Estimates, from a fitted model

Columns: ML-estimated total thermal conductivity [W/(m K)]; ML-estimated Debye temperature θ_D [K]; ML-estimated bulk modulus [gigapascals]
ZrGeW3O10, 4.28 460 200
K2BaNiV2O8, 1.93 360 58
Ca4HoTl3O10, 1.71 350 120
NaY0.3Ce0.7I4O12, 1.15 250 36
ScFe5.1Co0.9Al6, 11.3 540 140
Tl3AgSe2, 0.346 120 29
AgBiTeO, 0.61 180 67
Sr3AlIn3Sb3P3, 1.33 230 47
BaAgBiSe3, 0.397 180 39
DyTb4O6(OH)3, 1.69 380 120
SrS3, 1.80 290 42
Pr2Hg, 6.9 150 45
LiY0.46Lu0.54F4, 4.16 390 90
Tc3S4Cl, 2.45 250 36
NbCoSe4, 2.99 230 51
MgCuBi2, 23.2 150 49